Formula & Space group & Case & Theory & Remark & Midgap formation energy [eV] \\
\hline
orthorhombic Cs2GeAs2 & Ibam & point defect As_{Ge}, in the growth that favours it most & ML-r²SCAN with HSE06 band edges & further charges may be stable & 0.62 \\